Properties predicted by machine learning for materials that may not exist:

We ran ML-r2SCAN+rVV10 on V3Te8Mo12WSe24 (I-42m) and found that its states at Fermi level is 0.166 per eV per atom.